Machine-learning estimates, not calculations

Task: estimate the ML-r2SCAN result for Pt(i), q = +2 in MgO in Fm-3m (rock-salt).
Answer: migration energy 1.29 eV

Task: estimate the ML-predicted HSE06 result for an interstitial Ni atom with one Zn atom in place of a host Ge atom as its nearest neighbour in germanium.
Answer: binding energy (positive if they attract) (Fermi level at the valence band's top) 0.74 eV

Q: What does ML-HSE06 give for substitutional Cu on the Ga site adjacent to a single Ga atom replacing N in wurtzite GaN in P63mc (remark: shallow levels aren't counted)?
A: The thermodynamic +2/0 level above the valence band is 1.63 eV.

Q: What does estimated HSE06 give for a Ni_i interstitial beside an extra, interstitial H atom in monoclinic HfO2 (remark: shallow levels aren't counted)?
A: The transition level above valence band (-2/-3) is 5.68 eV.

Q: What does ML-estimated r2SCAN give for Ni_Si + V_Si complex in C54 TiSi2?
A: The rate-limiting migration barrier is 1.11 eV.

Q: What does ML-predicted r2SCAN give for Co_i [+3] in InGaAs2 in P-4m2 (ordered zinc-blende)?
A: The migration barrier is 0.75 eV.

Q: What does ML-HSE06 give for the Te_O-N_i complex in wurtzite ZnO in P63mc (remark: shallow levels aren't counted)?
A: The transition level for +2/+1 relative to the VBM is 0.53 eV.

Task: estimate the ML-predicted HSE06 result for the Ba_Si-Ni_i complex in diamond cubic Si in Fd-3m (remark: shallow levels aren't counted).
Answer: ε(0/-1) measured down from the conduction band edge 0.09 eV

Q: What does ML-estimated r2SCAN give for substitutional C on the O sublattice diffusing with a O vacancy [+2] in HfSiO4 in I41/amd (zircon-type)?
A: The kinetic barrier to long-range diffusion is 2.26 eV.

Task: estimate the estimated HSE06 result for a complex of Be in place of one Al atom and substitutional C on the O sublattice in α-Al2O3.
Answer: defect-pair binding energy for Be_Al(-1) + C_O(+6) → Be_Al–C_O(+5) 4.5 eV

Task: estimate the ML-estimated HSE06 result for the first-neighbour pair formed by one Ga atom in place of a host Cd atom and the Se-on-Te substitution in zinc-blende CdTe.
Answer: complex binding energy with E_F at the conduction band's bottom 0.02 eV

Task: estimate the ML-predicted HSE06 result for a complex of Fe at a site normally held by La and the Ta-on-La substitution at nearest-neighbour separation in hexagonal La2O3 in P-3m1 (remark: shallow levels aren't counted).
Answer: depth of the 0/-1 level below the CBM 0.92 eV